Estimates for ideal, clean interfaces

I4/mmm NbPd3(112) on P63/mmc Co(10-10)
functional: ML-predicted r2SCAN+rVV10
work of separation: 4.1 J/m²

Pnnm CrB4(100) on Cmc21 Bi2GeO5(100)
functional: ML-predicted r2SCAN+rVV10
remark: this method failed a lab check: work of separation
work of separation: 3.54 J/m²